Values estimated by a neural network for known or invented materials (not simulated directly):

Crystal & Symmetry & Case & Theory & Remark & Result \\
\hline
ScInSe$_{3}$ & #36 & In-on-Sc antisite (In$_{\mathrm{Sc}}$), in the growth that favours it most & ML-r²SCAN+rVV10 with HSE06 band edges & further charges may be stable & formation energy with Fermi level in mid gap 0.1 eV \\
Sr$_{3}$P$_{4}$ & #43 & C incorporated on the P sublattice (C$_{\mathrm{P}}$), in the growth that favours it most & ML-r²SCAN+rVV10 with HSE06 band edges & further charges may be stable & formation energy with Fermi level in mid gap 2.7 eV \\
GaSnO$_{3}$ & #162 & Si incorporated on the Ga sublattice (Si$_{\mathrm{Ga}}$) & an ML model of the study of a defect (r²SCAN, against HSE06's band edges) & further charges may be stable & defect's formation energy in mid-gap, under the growth that favours it 0.1 eV \\
LaBi$_{3}$Te$_{6}$ & #11 & Zr incorporated on the La sublattice (Zr$_{\mathrm{La}}$), in the growth that favours it most & ML-r²SCAN+rVV10 with HSE06 band edges & further charges may be stable & formation energy with Fermi level in mid gap 0.9 eV \\
Mn$_{5}$CrO$_{8}$ & #12 & Cr self-interstitial (Cr$_{\mathrm{i}}$), in the growth that favours it most & ML-r²SCAN with HSE06 band edges & further charges may be stable & formation energy with Fermi level in mid gap 2.5 eV \\
Ca4Nb2O9 & P21/c & interstitial H, in the growth that favours it most & ML-r²SCAN with HSE06 band edges & further charges may be stable & formation energy with Fermi level in mid gap 0.2 eV \\
RuSi$_{2}$O$_{6}$ & #162 & H interstitial (H$_{\mathrm{i}}$), in the growth that favours it most & ML-r²SCAN with HSE06 band edges & further charges may be stable & formation energy with Fermi level in mid gap 1.1 eV \\
ScSCl & #59 & Zn incorporated on the Sc sublattice (Zn$_{\mathrm{Sc}}$) & an ML model of the study of a defect (r²SCAN+rVV10, against HSE06's band edges) & further charges may be stable & defect's formation energy in mid-gap, under the growth that favours it 1.0 eV \\
Mg3(AsO4)2 & P21/c & Al on Mg's site, in the growth that favours it most & ML-r²SCAN with HSE06 band edges & further charges may be stable & formation energy with Fermi level in mid gap 0.3 eV \\
Li2Zr2Rh2TlBi & I-42d & Rh vacancy, in the growth that favours it most & ML-r²SCAN with HSE06 band edges & further charges may be stable & formation energy with Fermi level in mid gap 1.3 eV \\
NdMoO$_{4}$Br & #2 & Nb incorporated on the Mo sublattice (Nb$_{\mathrm{Mo}}$), in the growth that favours it most & ML-r²SCAN with HSE06 band edges & further charges may be stable & formation energy with Fermi level in mid gap 2.1 eV \\
Cu$_{2}$MnSnSeS$_{3}$ & #8 & Se vacancy (V$_{\mathrm{Se}}$), in the growth that favours it most & ML-r²SCAN+rVV10 with HSE06 band edges & further charges may be stable & formation energy with Fermi level in mid gap 1.2 eV \\
FeNiTiO$_{4}$ & #91 & Mn incorporated on the Ni sublattice (Mn$_{\mathrm{Ni}}$) & an ML model of the study of a defect (r²SCAN, against HSE06's band edges) & further charges may be stable & defect's formation energy in mid-gap, under the growth that favours it 0.3 eV \\
RbPuSeS & R3m & Ca on Se's site, in the growth that favours it most & ML-r²SCAN with HSE06 band edges & further charges may be stable & formation energy with Fermi level in mid gap 2.4 eV \\
cubic KY$_{3}$F$_{10}$ & - & Ba incorporated on the K sublattice (Ba$_{\mathrm{K}}$), in the growth that favours it most & ML-r²SCAN with HSE06 band edges & further charges may be stable & formation energy with Fermi level in mid gap -2.5 eV \\
YAsO4 & I41/a & S on As's site & an ML model of the study of a defect (r²SCAN, against HSE06's band edges, with one trapped carrier's self-interaction removed) & further charges may be stable & defect's formation energy in mid-gap, under the growth that favours it 0.2 eV \\